Neural-network predictions for possibly hypothetical materials (not calculations).

K2Sc4PdO9 [C2] by ML-r²SCAN => electron effective mass 7.1 m_e
ordered Cs₀.₈Rb₀.₂F [#87] by ML-r²SCAN => electron effective mass 0.45 m_e
RbAgSe₂ [#127] by ML-r2SCAN+rVV10 => electron effective mass 0.56 m_e
Ba₅Mn₃Zn₆Ga₆P₁₅ [#15] by ML-r2SCAN+rVV10 => electron effective mass 0.68 m_e
RbLi₂AgBr₄ [#63] by ML-r2SCAN+rVV10 => electron effective mass 0.41 m_e
Ni₃CeO₆ [#146] by ML-r2SCAN+U => electron effective mass 3.3 m_e
Ge₁₆H₁₃ClO₂ [#4] by ML-r2SCAN+rVV10 => electron effective mass 0.77 m_e
Mg₃NbTe₄ [#215] by ML-r2SCAN+rVV10 => electron effective mass 1.80 m_e
Sr₃TeO₆ [#2], carriers: electrons by ML-HSE06 with spin-orbit coupling where it matters, over all directions => electron effective mass 0.50 m_e
TeH₁₆C₄S₃N₁₆ [#2] by ML-r2SCAN+rVV10 => electron effective mass 5.3 m_e
Fr₂Mo₂O₇ [#2] by ML-r²SCAN => electron effective mass 13.3 m_e
Au₂Mg₃NpS₆ [#12] by ML-r²SCAN => electron effective mass 7.3 m_e
C3H5F5O2Se [P21/c] by ML-r2SCAN+rVV10 => electron effective mass 5.3 m_e
C₈H₁₄F₂O₂ [#64] by ML-r2SCAN+rVV10 => electron effective mass 2.53 m_e
Yb2ScTl4Fe2F27 [Cmc21] by ML-r2SCAN+U => electron effective mass 16.3 m_e
Fr₂K₁₁TlBr₈Cl₈ [#225] by ML-r2SCAN+rVV10 => electron effective mass 0.98 m_e